crystal; theory; remark; energy of formation from the elements [eV atom⁻¹]
glassy Si0.65B0.31Mg0.04O0.979N0.551; ML-r2SCAN+rVV10; a learned potential made the glass; -2.1
amorphous Al34Hf33Si33 oxynitride with 43% N; ML-r2SCAN+rVV10; a learned potential made the glass; -2.4
amorphous La54Hf33Ta13 oxide; ML-r2SCAN+rVV10; a learned potential made the glass; -3.7
amorphous Si71La17Ca12 oxide; ML-r2SCAN+rVV10; a learned potential made the glass; -3.2
glassy P0.33Zr0.29Hf0.22Al0.16O1.873N0.141; ML-r2SCAN+rVV10; a learned potential made the glass; -3.1
glassy 32.4Ta2O5·56.1ZrO2·11.5Li2O; ML-r2SCAN+rVV10; a learned potential made the glass; -3.2
amorphous B80Fe16Ge4 oxide; ML-r2SCAN+rVV10; a learned potential made the glass; -2.4
glassy 48.1BaO·23.5Al2O3·28.4PbO; ML-r2SCAN+rVV10; a learned potential made the glass; -2.8